Machine-learning estimates

According to ML-DFT-r2SCAN, tetragonal GaZn2Pt (P4/mmm) has a longitudinal sound velocity vL of 4.19 km/s.
At the ML-r2SCAN+rVV10 level, orthorhombic ZnNp2Se (Cmcm) shows a net magnetization of 0.002 μ_B/atom.